crystal & theory & remark & elastic modulus (E) [GPa] \\
\hline
74.9ZrO$_{2}$·18.2TiO$_{2}$·7Ta$_{2}$O$_{5}$ glass & ML-r2SCAN+rVV10 & a learned potential made the glass & 132 \\